Estimates, from a fitted model

For each compound: ML-estimated dielectric constant; ML-estimated bulk modulus K [GPa]
Eu4AlCd2P5 is 17.2 57
orthorhombic Ca0.3Eu0.7TiO3 [Pnma] is 107 181
BaCuO2 is 14.4 85
YbScO3 is 23.1 177
Ir0.2Co0.8O2 is 18.1 143
YEu3O6 is 15.1 133
HoMnH3 is 16.3 83
Ga0.68B0.32N is 10.0 226
PPdF7 is 3.77 16.3
P0.94Sb0.06 is 14.6 27.3
Li1.3Ag0.7MoO4 is 8.4 58
AlSe is 8.4 30.1
Ba2Y0.2Yb0.8NbCe0.018O6.036 is 35.5 135
Ca2ZnGe2S6O is 10.1 52
PbGeTiO6 is 32.5 188
rhombohedral YbTaMn2O6 [R3] is 24.4 151